crystal	space group	functional	log-log slope of magnetic moment versus volume
Mn$_{3}$Cd$_{3}$Ga$_{12}$Se$_{16}$O$_{8}$	C2, no. 5	ML-r²SCAN+rVV10	0.05